Estimates for ideal, clean interfaces

NiSi(011)/Zr(0001); ML-estimated r²SCAN+rVV10; work of separation 4.2 J/m²
LaGa2(0001)/TiGe2(010); ML-estimated r²SCAN+rVV10; work of separation 2.24 J/m²
Cr(110)–C(111) (diamond structure) interface; ML-estimated r²SCAN+rVV10 (remark: this method failed its lab check); work of separation 2.8 J/m²
hexagonal La(0001)/LaTe(100); ML-estimated r²SCAN+rVV10; work of separation 1.23 J/m²
AuSn(10-11)/AuSn4(010); ML-estimated r²SCAN+rVV10; work of separation 1.12 J/m²
Tm(10-10)/LiZn(110); ML-estimated r²SCAN+rVV10; work of separation 1.94 J/m²
SrAg5(11-21)/LaRhO3(110); ML-estimated r²SCAN+rVV10 (remark: this method failed a lab check: work of separation); work of separation 1.98 J/m²
VIr3(110)/orthorhombic BiVO4(010); ML-estimated r²SCAN+rVV10 (remark: this method failed a lab check: work of separation); work of separation 1.85 J/m²
Hf(0001)–MgTiO3(10−14) (ilmenite type) interface; ML-estimated r²SCAN+rVV10 (remark: this method failed a lab check: a work of adhesion's change between two substrates); work of separation 2.16 J/m²
Pt3Te4(0001)/CoAl(110); ML-estimated r²SCAN+rVV10; work of separation 1.47 J/m²
SnO(001)/PdS2(001); ML-estimated r²SCAN+rVV10; work of separation 0.41 J/m²
Ca(111)–SrMoO3(110) (cubic perovskite type) interface; ML-estimated r²SCAN+rVV10 (remark: this method has passed no lab check, and failed one on pairs that react); work of separation 1.86 J/m²